Surrogate-model predictions

At the surrogate r2SCAN+rVV10 level, a film of tetragonal Ta<sub>2</sub>Se(001) on cubic Ta<sub>3</sub>Al<sub>2</sub>C(100) shows a work of separation of 1.38 J m-2. According to surrogate r2SCAN+rVV10, Be(0001) on LiYF4(101) (scheelite structure) (remark: this method failed a lab check: a work of adhesion's change between two substrates) has a work of separation of 0.49 J m-2.